ML estimates for known or invented materials (not simulated directly)

crystal & symmetry & system & method & surface energy [J/m2] \\
\hline
CaRhSnSi2 & #119 & (112) facet & ML-r2SCAN & 0.82 \\
LiTaOF4 & P4/n & (001) surface & ML-r2SCAN & 0.25 \\
Ra2YInSe5 & #36 & (150) facet & ML-r2SCAN+rVV10 & 0.64 \\
Zr2Sc3Bi5O16 & #217 & (110) facet & ML-r2SCAN & 0.86 \\